Machine-learning estimates, not calculations

According to ML-predicted HSE06, a complex of an interstitial Ga atom and F at a site normally held by N at nearest-neighbour separation in wurtzite GaN has a stabilization energy of the pair in F_N(+2) + Ga_i(+3) → F_N–Ga_i(+5) of -2.47 eV.